Estimates from a network trained on simulations

Compound  Space group  Theory  Debye temperature [K]
Mn5S8  C2/m, No. 12  ML-r2SCAN+rVV10  345
Cs4S11Ta2  P3m1, No. 156  ML-r2SCAN+rVV10  150
Hf6NiSb2  P-62m, No. 189  ML-DFT-r2SCAN  302
Mn3O8Rb  C2/m, No. 12  ML-r2SCAN+U  343